Approximate values from a learned model.

ML-DFT-r2SCAN predicts that Ca₄PbBi₃O₁₂ (Im3̄m) has a reflectance (633 nm) of 15.3 %.
ML-DFT-r2SCAN gives HgCrO₄ (mercuric chromate) (I4₁/a) a highest longitudinal phonon frequency at gamma of 961 cm-1.
ML-r2SCAN + spin-orbit coupling predicts that CaPd₃Hf₄O₁₂ (Im3̄) has a conduction spin splitting coefficient α of 0.0000 eV Å.
ML-DFT-r2SCAN gives K₂Tl₃Bi (C2/c) a resistivity times mean free path of 35.9 ×10⁻¹⁶ Ω m².
ML-DFT-r2SCAN predicts that K₁₀Sn₄TeO₁₂ (R3̄) has an estimated band gap with spin-orbit coupling of 2.12 eV.
ML-r2SCAN shifted to the HSE06 gap gives La₂Si₃O₉ (P6₃/m) an onset of direct absorption at 1 per μm of 6.73 eV.
ML-DFT-r2SCAN gives TlAsS2 (R-3) a hole polaron mass of 1.61 m_e.
ML-r2SCAN + spin-orbit coupling gives AgClF₂ (P6₃/mmc) a r2SCAN gap with the coupling of 0.73 eV.
ML-r2SCAN + spin-orbit coupling predicts that TlAsSeS₅ (P6/mmm) has a valence spin splitting coefficient α of 0.0000 eV Å.
ML-DFT-r2SCAN gives Y4Cr4NiC4N (P4mm) a resistivity times mean free path along best axis of 23.6 ×10⁻¹⁶ Ω m².
ML-DFT-r2SCAN gives In₂Si₃O₉ (C2/m) a hydrostatic bulk modulus of 120 GPa.
ML-DFT-r2SCAN gives HfSrRh (P4/mmm) an absorption of a small sphere in water (400 to 700 nm) of 22.5 μm²/μm³.